Estimated by a model fitted to DFT

{"formula": "ZnTe(100) [F-43m] with a LiCoO2(10-14) [R-3m] overlayer", "xc": "estimated r²SCAN+rVV10", "work of separation [J/m²]": 0.54}
{"formula": "CaF2(111) [Fm-3m] with an Ar(110) [Fm-3m] overlayer", "xc": "estimated r²SCAN+rVV10", "work of separation [J/m²]": 0.11}
{"formula": "MgS(100) [Fm-3m] with a SnO2(110) [P42/mnm] overlayer", "xc": "estimated r²SCAN+rVV10", "work of separation [J/m²]": 0.84}
{"formula": "PdGa(110) [P213] with an In(110) [I4/mmm] overlayer", "xc": "estimated r²SCAN+rVV10", "work of separation [J/m²]": 2.29}
{"formula": "Cu2S(100) [P43212] with a TiW(110) [Fd-3m] [bcc (110)] overlayer", "xc": "estimated r²SCAN+rVV10", "remark": "this method failed a lab check: work of separation", "work of separation [J/m²]": 2.6}
{"formula": "Cd(0001) on ZnF2(100) (rutile structure)", "xc": "estimated r²SCAN+rVV10", "remark": "this method has passed no lab check, and failed one on pairs that react", "work of separation [J/m²]": 0.41}
{"formula": "Pm-3m TbMg(110) on P63/mmc Co(0001)", "xc": "estimated r²SCAN+rVV10", "work of separation [J/m²]": 3.2}
{"formula": "P63/mmc Li3As(10-10) on Pnma SnS(100)", "xc": "estimated r²SCAN+rVV10", "work of separation [J/m²]": 0.47}
{"formula": "P-6m2 WN(10-10) on R-3m KHoS2(10-14)", "xc": "estimated r²SCAN+rVV10", "remark": "this method failed a lab check: work of separation", "work of separation [J/m²]": 0.64}
{"formula": "HfO2(001) [P42/nmc] with a ZrRh3(100) [Pm-3m] overlayer", "xc": "estimated r²SCAN+rVV10", "remark": "this method failed a lab check: work of separation", "work of separation [J/m²]": 2.23}
{"formula": "LaPt2(100) [Fd-3m] with a Zr5Al3C(10-10) [P63/mcm] overlayer", "xc": "estimated r²SCAN+rVV10", "work of separation [J/m²]": 3.2}
{"formula": "CuAu(101)/B-terminated VB2(0001) (aluminium diboride structure)", "xc": "estimated r²SCAN+rVV10", "remark": "this method has passed no lab check, and failed one on pairs that react", "work of separation [J/m²]": 2.85}
{"formula": "P-62m Pd2Ge(10-10) on P3221 SiO2(10-11)", "xc": "estimated r²SCAN+rVV10", "remark": "this method failed a lab check: work of separation", "work of separation [J/m²]": 1.78}
{"formula": "Ti3Se4(10-10) [P63/m] with a Mo2C(010) [Pbcn] overlayer", "xc": "estimated r²SCAN+rVV10", "work of separation [J/m²]": 2.24}
{"formula": "Os(0001)/PtSi(111) (MnP structure)", "xc": "estimated r²SCAN+rVV10", "remark": "this method has passed no lab check, and failed one on pairs that react", "work of separation [J/m²]": 3.75}
{"formula": "Fddd TiSi2(010) on P4mm PbTiO3(100)", "xc": "estimated r²SCAN+rVV10", "remark": "this method failed a lab check: work of separation", "work of separation [J/m²]": 1.42}
{"formula": "BAs(111)B [F-43m] with a Pb(111) [Fm-3m] overlayer", "xc": "estimated r²SCAN+rVV10", "remark": "this method failed a lab check: work of separation", "work of separation [J/m²]": 1.16}
{"formula": "Si2N2O(110) [Cmc21] with a LiTl(110) [Pm-3m] overlayer", "xc": "estimated r²SCAN+rVV10", "remark": "this method failed a lab check: work of separation", "work of separation [J/m²]": 1.86}
{"formula": "Fm-3m LiCl(100) on Pnma BiF3(010)", "xc": "estimated r²SCAN+rVV10", "work of separation [J/m²]": 0.45}
{"formula": "PdCu3(100) [Pm-3m] with a CoSi2(110) [Fm-3m] overlayer", "xc": "estimated r²SCAN+rVV10", "work of separation [J/m²]": 3.46}
{"formula": "Pnnm NiSb2(010) on Cmcm YGe3(001)", "xc": "estimated r²SCAN+rVV10", "work of separation [J/m²]": 1.3}
{"formula": "Fm-3m Tl2PtCl6(111) on I41/amd ScVO4(100)", "xc": "estimated r²SCAN+rVV10", "work of separation [J/m²]": 0.43}
{"formula": "Ti2N(210) [P42/mnm] with a HfMo2(111) [Fd-3m] overlayer", "xc": "estimated r²SCAN+rVV10", "work of separation [J/m²]": 4.59}
{"formula": "TiC(100) [Fm-3m] with a DyH2(111) [Fm-3m] overlayer", "xc": "estimated r²SCAN+rVV10", "work of separation [J/m²]": 2.12}